Approximate values from a learned model for possibly hypothetical materials (not simulated directly)

ML-r²SCAN, quasi-harmonic to first order gives Al11CoGa2Sc [No. 99] a mean linear thermal expansion at 300 K by r2SCAN of 14 10⁻⁶/K.
ML-r2SCAN predicts that a (0 0 1)-oriented surface of B2GeMg2O7 [No. 113] (from the bulk band edges) has an ionization potential of 6.2 eV.